Values estimated by a neural network for known or invented materials

Formula	Symmetry	Case	Theory	Remark	Result
Ta2Nb2Zn3Cu3O16	C2/m	-	ML-HSE06+D3	-	net spin moment 0.001 μB/atom
Mg2Ti5V9Mo6Os	P1, #1	-	ML-r²SCAN	-	Poisson's ratio 0.339
Ga4GeSb2S	I-42m, #121	lithium at an interstitial site (Li_i), in the growth that favours it most	ML-r2SCAN+rVV10 with HSE06 band edges	further charges may be stable	formation energy at the VBM for charge state +1 0.17 eV
Na2CuPt2O6	C2/m, #12	-	ML-r²SCAN	-	splitting between the top valence band and the next same-spin band 0.446 eV